Neural-network predictions for known or invented materials (not calculations).

ScNi2Ga on a CdS(0001) substrate
functional: ML-r²SCAN
interfacial energy: -1.19 J/m^2